These calculated values have been blurred a little, so none is exact

[approximate HSE06] monoclinic HfO2, single Sr atom replacing Hf next to a single Lu atom replacing Hf (remark: the host may rearrange around Lu_Hf–Sr_Hf(0); the host may rearrange around Lu_Hf–Sr_Hf(-1)): (0/-1) level measured from the valence band maximum = 0.95 eV